{"formula": "FMgTa3Os5", "sg": "R3m", "case": "(0001) face", "xc": "ML-r2SCAN", "E_surf [J/m^2]": 0.97}
{"formula": "Mg2RhAs", "sg": "P63/mmc", "case": "(10-10) face", "xc": "ML-r2SCAN", "E_surf [J/m^2]": 0.92}
{"formula": "PbRhGe4N7", "sg": "P31c", "case": "(10-10) surface", "xc": "ML-r2SCAN", "E_surf [J/m^2]": 1.65}
{"formula": "MnPdGa", "sg": "I4mm", "case": "(100) face", "xc": "ML-PBEsol", "E_surf [J/m^2]": 1.59}
{"formula": "Ag2BeSnSe3S", "sg": "P1", "case": "(100) face", "xc": "ML-r2SCAN+rVV10", "E_surf [J/m^2]": 0.50}
{"formula": "LaPd2Ga3", "sg": "P6/mmm", "case": "(10-11) face", "xc": "ML-r2SCAN", "E_surf [J/m^2]": 1.27}
{"formula": "Ni3Fe5Ge2", "sg": "P4/mbm", "case": "(100) face", "xc": "ML-r2SCAN", "E_surf [J/m^2]": 1.85}
{"formula": "Au4Zn", "sg": "Cmc21", "case": "(110) face", "xc": "ML-r2SCAN", "E_surf [J/m^2]": 0.90}